Cu1 La8 Mn7 O24 [P3, #143] by ML-r2SCAN+U -> interband ε2 (2 eV) 2.4
ordered PdGe₀.₇₅Si₀.₂₅ [Pm, #6] by ML-r2SCAN meta-GGA -> interband ε2 (2 eV) 22
In4Fe2Ag3Pd3Au5 [P1] by ML-r2SCAN meta-GGA -> interband ε2 (2 eV) 16
Ga6 Ir7 Sc4 [Im3̄m, #229] by ML-r2SCAN meta-GGA -> interband ε2 (2 eV) 16